Properties predicted by machine learning for materials that may not exist.

We ran ML-r2SCAN+rVV10 on amorphous BSiCaOx (B:Si:Ca = 68:24:8) (remark: a learned potential made the glass) and found that its elastic modulus (E) is 39 GPa.
We ran ML-r²SCAN on amorphous Nb–P–Te–Se (7 at.% Nb, 17 at.% P, 69 at.% Te and 7 at.% Se) (remark: a learned potential made the glass) and found that its zero-frequency dielectric constant is 31.
When the (21-30) MgZn surface (space group P31m) is calculated with ML-r²SCAN, the surface energy is 0.8 J/m².
We ran ML-r2SCAN+rVV10 on Y2Na3ScTe6 (space group C2/m) and found that its effective mass of electrons is 0.6 m_0.